Formula & Space group & Case & Functional & Remark & Result \\
\hline
Ru in Al at 900 K & - & - & ML-r²SCAN & - & ΔG$_{seg}$ (bulk → GB) -0.47 eV \\
Bi$_8$ZrSi$_7$O$_{28}$ & Cm & - & ML-r2SCAN+rVV10, without spin-orbit coupling, over all directions & - & electron effective mass m* 0.77 mₑ \\
Te in Pt at 900 K & - & - & ML-r²SCAN & - & ΔG$_{seg}$ (bulk → GB) -0.70 eV \\
RaZrO$_3$ & Pm-3m & (111) surface & ML-r²SCAN & - & ionization potential (IP) 4.64 eV \\
K$_2$Na$_7$Nb$_{11}$Ge$_7$O$_{46}$ & P2$_1$/c & - & ML-r²SCAN & - & ε$_{inf}$ 3.85 \\
Ba$_2$Sc$_4$Ti$_6$Bi$_3$MoO$_{24}$ & P4$_2$/mnm & - & ML-r2SCAN+U & - & bulk modulus 162 GPa \\
Im-3m W(110) on Pnma GdScO3(110) & - & - & ML-r2SCAN+rVV10 & this method failed a lab check & separation work 1.96 J m-2 \\
Bi$_2$ZrO$_5$ & P4$_2$/n & Si$_\text{Zr}$, at the defect's most favorable μ limit & ML-r2SCAN with HSE06 band edges & further charges may be stable & formation energy for E$_F$ in the middle of the band gap 1.43 eV \\
Zn$_2$Ge$_3$O$_8$ & Cc & - & ML-r²SCAN & - & shear elastic modulus 76 GPa \\
HfFePt & Pbca & (100) surface & ML-r²SCAN & - & surface energy per unit area 2.08 J m-2 \\
I4/mmm Bi2O2Se(112) on Pna21 CdP2(100) & - & - & ML-r2SCAN+rVV10 with HSE06 band edges & - & valence band step from CdP$_2$ to Bi$_2$O$_2$Se -0.57 eV \\
CaPt$_2$In$_7$ & R-3m & - & ML-r²SCAN & - & room-temperature resistivity 15.5 μΩ cm \\